Output of a DFT surrogate for possibly hypothetical materials (not simulated directly):

compound	theory	remark	ΔE_f [eV/atom]
Zn₀.₅₃Ti₀.₄₇Ox glass	ML-r2SCAN+rVV10	a learned potential made the glass	-2.57